Estimated by a model fitted to DFT

ML-estimated HSE06 gives one F atom in place of a host O atom adjacent to the Ni-on-Hf substitution in ferroelectric orthorhombic HfO2 a defect-pair binding energy for F_O(+1) + Ni_Hf(-2) → F_O–Ni_Hf(-1) of 0.88 eV.